These calculated values have been blurred a little, so none is exact

Formula, Symmetry, Case, Method, Remark, Result
h-BN, P63/mmc, B_N-Be_B pair, approximate HSE06, B_N–Be_B(+3) may not be converged; B_N–Be_B(+1) may not be converged, ε(+3/+1) − E_V 0.6 eV
monoclinic HfO2, P21/c, N substituting for O next to Y replacing a Hf atom, approximate HSE06, the host may rearrange around N_O–Y_Hf(+5); N_O–Y_Hf(+5) may not be converged, "+5/+4 level, VBM-referenced 0.41 eV"
α-Al2O3, R-3c, Zn in place of one Al atom beside a Ga atom occupying an Al site, approximate HSE06, -, ε(+1/0) − E_V 0.96 eV
hexagonal La2O3, P-3m1, C on La's site, approximate HSE06, C_La(-5) may not be converged; C_La can rearrange into a lower defect; the host may rearrange around C_La(-5); the host may rearrange around C_La(-4), ε(-4/-5) − E_V 4.77 eV